Estimates, from a fitted model

# ML-estimated band gap energy [electron-volts]
Rb0.8K1.2ZnO2 | 3.62
Sr2Ni0.83Zn0.17TeO6 | 3.87
Hf0.09Ti0.91Se2 | 0.08
Yb0.7Lu1.3CoMnO6 | 1.37
Sc2Te2.4S0.6 | 0.71
Ag3SeBr | 0.83
Ba3F2Ho2O5 | 5.29
ZnBi2Se4 | 0.79
Cd12Ge17(Al4O29)2 | 4.30
FeTiS3 | 0.60
Nb4Na2Mn0.04Se3.96O19 | 3.28
CsPbBr0.2Cl2.8 | 2.91
monoclinic SbTeBr [C2/m, no. 12] | 1.38
Sr2YSbO6 | 4.14
cubic cesium hexabromoselenate(IV) (Cs2SeBr6) [Fm-3m, no. 225] | 2.19
RbSb(PS3)2 | 2.85
Ag2HgGeSe4 | 0.95
tetragonal CdGaInSe3.99Te0.01 [I-4, no. 82] | 2.10
Ca2ZnTeO6 | 4.27
CuEuF2 | 2.61
LiO6ScTe2 | 4.20
Tl4Nb2O11 | 2.45
BaSrMgAs2 | 1.40
osmium(IV) bromide (OsBr4) | 1.22
Cs2Zn(SnS3)2 | 2.87
monoclinic CsSnBiTe4 [P21/c, no. 14] | 0.58
TiAlS3 | 1.04
Rb2SnF6 | 7.62
Pd2BiS2I3 | 1.09
Lu0.1Tm0.9VO4 | 3.72
CsZr0.8W1.2O6 | 3.69
TbMn0.97Ga0.03O3 | 1.38